Machine-learning estimates, not calculations

When interstitial Mo (Mo<sub>i</sub>) diffusion in bixbyite In<sub>2</sub>O<sub>3</sub> (6+ charge state) is calculated with ML-r2SCAN, the migration barrier is 1.75 eV.
We ran ML-estimated HSE06 on Ca replacing Zn paired with Na replacing Zn in wurtzite ZnO (space group P6<sub>3</sub>mc, No. 186) (remark: shallow levels aren't counted) and found that its transition level above valence band (0/-1) is 0.15 eV.